Within ML-HSE06+SOC, the InxGa1−xP (x = 0.4375)–GaAs1−xPx (x = 0.3125) heterointerface, pseudomorphic on Zn0.4375Mg0.5625Se(001) (remark: this method failed a lab check) is found to have a valence-band edge of In0.4375Ga0.5625P above that of GaAs0.6875P0.3125 of -0.36 eV.
the AlxGa1−xP (x = 0.6875)–GaAs1−xPx (x = 0.125) heterointerface, pseudomorphic on Al0.75Ga0.25As(001) was studied in ML-HSE06+SOC (remark: this method failed a lab check), where its valence-band edge of Al0.6875Ga0.3125P above that of GaAs0.875P0.125 equals -0.67 eV.